ML-DD-RSH-CAM predicts that Sn on Bi's site in BiScSe3 (R3m) (remark: further charges may be stable) has a (0/1-) level relative to the valence band maximum of 0.28 eV. ML-DD-RSH-CAM gives In on the Mn site (InMn) in orthorhombic YMnInS<sub>3</sub> (Cmcm) (remark: further charges may be stable) a (0/1-) level relative to the valence band maximum of 1.42 eV. ML-r2SCAN with HSE06 band edges gives substitutional C on the N site (CN) in cubic TlAl<sub>31</sub>N<sub>32</sub> (P-43m) (remark: further charges may be stable) a (0/1-) level relative to the valence band maximum of 1.93 eV. ML-r2SCAN with HSE06 band edges predicts that substitutional vanadium on the Ge site in trigonal Ge<sub>3</sub>SiO<sub>8</sub> (P3<sub>2</sub>21) (remark: further charges may be stable) has a (0/1-) level relative to the valence band maximum of 4.89 eV. ML-DFT-HSE06 predicts that substitutional N on the Se site (NSe) in rhombohedral CdAl<sub>4</sub>As<sub>4</sub>Se (R3m) (remark: further charges may be stable) has a (0/1-) level relative to the valence band maximum of 0.08 eV. ML-DFT-HSE06 predicts that substitutional Cr on the Mg site (CrMg) in tetragonal AgMg<sub>2</sub>AlS<sub>4</sub> (I-42m) (remark: further charges may be stable) has a (0/1-) level relative to the valence band maximum of 2.85 eV. ML-DFT-HSE06 predicts that the K vacancy (VK) in orthorhombic KC (P2<sub>1</sub>2<sub>1</sub>2<sub>1</sub>) (remark: further charges may be stable) has a (0/1-) level relative to the valence band maximum of 1.22 eV. ML-r2SCAN+rVV10 with HSE06 band edges predicts that substitutional Sb on the Ge site (SbGe) in trigonal BaCu<sub>2</sub>GeSe<sub>4</sub> (P3<sub>1</sub>21) (remark: further charges may be stable) has a (0/1-) level relative to the valence band maximum of 1.18 eV. ML-DD-RSH-CAM predicts that Sn on As's site in LiAs2 (I4122) (remark: further charges may be stable) has a (0/1-) level relative to the valence band maximum of 0.47 eV. ML-DFT-HSE06 predicts that substitutional C on the O site (CO) in tetragonal Ba<sub>3</sub>ZnON<sub>2</sub> (P4/mmm) (remark: further charges may be stable) has a (0/1-) level relative to the valence band maximum of 1.06 eV. ML-r2SCAN with HSE06 band edges predicts that substitutional Si on the N site (SiN) in hexagonal YZn<sub>3</sub>N<sub>3</sub> (P6<sub>3</sub>/mmc) (remark: further charges may be stable) has a (0/1-) level relative to the valence band maximum of 1.00 eV. ML-r2SCAN with HSE06 band edges gives the Zn vacancy (VZn) in tetragonal NaZnN (P4/nmm) (remark: further charges may be stable) a (0/1-) level relative to the valence band maximum of 0.60 eV. ML-DFT-HSE06 predicts that substitutional Al on the Si site (AlSi) in monoclinic Cu<sub>2</sub>ZnSiSe<sub>2</sub>S<sub>2</sub> (C2) (remark: further charges may be stable) has a (0/1-) level relative to the valence band maximum of 0.08 eV. ML-r2SCAN with HSE06 band edges predicts that substitutional Sn on the In site (SnIn) in monoclinic Cu<sub>2</sub>In<sub>2</sub>Se<sub>3</sub>S (C2) (remark: further charges may be stable) has a (0/1-) level relative to the valence band maximum of 1.03 eV. ML-DFT-HSE06 predicts that the S vacancy (VS) in monoclinic TaAl<sub>2</sub>CuTe<sub>3</sub>S (Cm) (remark: further charges may be stable) has a (0/1-) level relative to the valence band maximum of 1.06 eV. ML-r2SCAN with HSE06 band edges gives Sr on Cs's site in Cs2Li2ThTe4 (C2/m) (remark: further charges may be stable) a (0/1-) level relative to the valence band maximum of 2.30 eV. ML-DFT-HSE06 gives Nb on Zr's site in InZr3F15 (R-3c) (remark: further charges may be stable) a (0/1-) level relative to the valence band maximum of 7.37 eV. ML-DFT-HSE06 predicts that substitutional W on the Ta site (WTa) in monoclinic TaON (tantalum oxynitride) (P2<sub>1</sub>/c) (remark: further charges may be stable) has a (0/1-) level relative to the valence band maximum of 2.81 eV. ML-r2SCAN with HSE06 band edges predicts that the F vacancy (VF) in tetragonal BaCa<sub>2</sub>F<sub>6</sub> (I4/mmm) (remark: further charges may be stable) has a (0/1-) level relative to the valence band maximum of 8.42 eV. ML-r2SCAN+rVV10 with HSE06 band edges gives the Te vacancy (VTe) in monoclinic CdAlSbTe (C2/c) (remark: further charges may be stable) a (0/1-) level relative to the valence band maximum of 1.19 eV. ML-r2SCAN with HSE06 band edges gives substitutional Li on the Be site (LiBe) in tetragonal Be<sub>2</sub>GeSiP<sub>4</sub> (I-4) (remark: further charges may be stable) a (0/1-) level relative to the valence band maximum of 0.05 eV. ML-DFT-HSE06 predicts that Li on Ga's site in LiGaGe2O6 (C2/c) (remark: further charges may be stable) has a (0/1-) level relative to the valence band maximum of 1.32 eV. ML-DD-RSH-CAM predicts that substitutional P on the S site (PS) in triclinic CsAlAs<sub>2</sub>S<sub>5</sub> (P-1) (remark: further charges may be stable) has a (0/1-) level relative to the valence band maximum of 1.77 eV. ML-r2SCAN+rVV10 with HSE06 band edges gives substitutional Br on the Se site (BrSe) in triclinic YPSe<sub>3</sub>S (P-1) (remark: further charges may be stable) a (0/1-) level relative to the valence band maximum of 1.38 eV.